Estimated by a model fitted to DFT

At the ML-predicted r2SCAN+rVV10 level, a film of tetragonal Zr₃Si (110) on cubic Co₂MnSi (110) shows a work of separation of 3.76 J/m².
At the ML-predicted r2SCAN+rVV10 level, a film of monoclinic Nb₂Se₃ (101̄) on rhombohedral PdCoO₂ (011̄2) shows a work of separation of 0.67 J/m².
According to ML-predicted r2SCAN+rVV10, a film of orthorhombic CaTi₂O₄ (001) on tetragonal Zr₅Te₄ (110) has a work of separation of 0.91 J/m².
According to ML-predicted r2SCAN+rVV10, a film of cubic YMg (100) on orthorhombic CoGe₂ (201) has a work of separation of 3.07 J/m².